Learned estimates of DFT results (not first-principles results).

Q: What does ML-r2SCAN give for AgAl₅Ni₆ in No. 65?
A: The magnetic moment is 0.000 μB/atom.

Q: What does ML-r²SCAN+U give for CoK₂O₇V₂ in No. 113?
A: The stiffness coefficient c13 is 25 GPa.

Q: What does ML-r²SCAN+D4 give for BiO₃P in No. 14?
A: The atomic volume is 14.3 Å3/atom.

Q: What does ML-r2SCAN give for GaIrPdZr in No. 216?
A: The imaginary part of the interband dielectric function at 1.25 eV is 17.4.

Task: estimate the ML-r2SCAN result for V_O× in GdO₅PbZn₃ in No. 146 (O-rich).
Answer: unrelaxed formation energy E_f 4.46 eV

Task: estimate the ML-r2SCAN result for Ba₃Hg₃O₁₄P₂W in No. 150 (at 300 K).
Answer: specific-heat-weighted anharmonic phonon linewidth in percent of frequency 5.06

Task: estimate the ML-r²SCAN+U result for V_Cu× in CrCuO₃ in No. 12 (Cu-rich).
Answer: unrelaxed formation energy E_f 3.16 eV

Q: What does ML-r2SCAN give for CaGe₄In₆ in No. 187?
A: The inverse volume compressibility is 50 GPa.

Q: What does ML-HSE06 give for KSbF6 in Ia-3?
A: The electronic part of the polarisability (αel) is 6.9 Å³ per formula unit.

Q: What does ML-r2SCAN give for KSc4B6O2 in P-3m1?
A: The DOS at EF is 0.215 per eV per atom.

Q: What does ML-r2SCAN give for As₂Sc₆SeTe₃ in No. 12?
A: The lowest bulk plasmon energy is 17.5 eV.

Task: estimate the ML-r2SCAN result for GdMgOP in No. 129 (at 300 K).
Answer: κ_lat 9.2 W/m·K